Surrogate-model predictions

At the ML-r2SCAN+rVV10 level, a film of TmAu(111) on VN(100) shows a work of separation of 2 J m⁻².
According to ML-r2SCAN+rVV10, a film of Li$_{3}$Sb(111) on BaAgP(11$\bar{2}$0) has a work of separation of 0.93 J m⁻².
At the ML-r2SCAN+rVV10 level, Pmn21 TaIrTe4(001) on Fm-3m PaN(100) shows a work of separation of 1.28 J m⁻².
According to ML-r2SCAN+rVV10, a film of CeO$_{2}$(111) on BeS(111)B has a work of separation of 1.29 J m⁻².
According to ML-r2SCAN+rVV10, a film of TaRu(101) on Sb$_{2}$S$_{3}$(100) (remark: this method failed a lab check: work of separation) has a work of separation of 2.89 J m⁻².
According to ML-r2SCAN+rVV10, a film of TiSb$_{2}$(112) on TlCl(110) (remark: this method failed a lab check: work of separation) has a work of separation of 0.83 J m⁻².
At the ML-r2SCAN+rVV10 level, a film of Co$_{2}$Si(001) on PtSe$_{2}$(0001) shows a work of separation of 1.34 J m⁻².
At the ML-r2SCAN+rVV10 level, a film of BeF$_{2}$(10$\bar{1}$0) on HgCdO$_{2}$(11$\bar{1}$) shows a work of separation of 1.03 J m⁻².
At the ML-r2SCAN+rVV10 level, a film of HfMo$_{2}$(100) on In(001) shows a work of separation of 3.1 J m⁻².
At the ML-r2SCAN+rVV10 level, Pbam Y4C5(110) on P63/mmc SrAgP(10-12) (remark: this method failed a lab check: work of separation) shows a work of separation of 1.34 J m⁻².
According to ML-r2SCAN+rVV10, a film of PtCoO$_{2}$(0001) on Li(100) has a work of separation of 5.2 J m⁻².
At the ML-r2SCAN+rVV10 level, a film of SrNb$_{4}$O$_{6}$(001) on BaZnO$_{2}$(01$\bar{1}$2) (remark: this method failed a lab check: work of separation) shows a work of separation of 1.41 J m⁻².
According to ML-r2SCAN+rVV10, P4/nmm ZrSiS(001) on P63/mmc MoS2(0001) (remark: this method failed a lab check: work of separation) has a work of separation of 0.32 J m⁻².
At the ML-r2SCAN+rVV10 level, a film of MoN(11$\bar{2}$0) on LaRh(010) shows a work of separation of 2.66 J m⁻².
At the ML-r2SCAN+rVV10 level, a film of Ca$_{3}$Ti$_{2}$O$_{7}$(100) on ZnGeP$_{2}$(100) shows a work of separation of 1.09 J m⁻².
According to ML-r2SCAN+rVV10, Be(0001) on a NbB(010) (CrB type) substrate (remark: this method has passed no lab check, and failed one on pairs that react) has a work of separation of 4 J m⁻².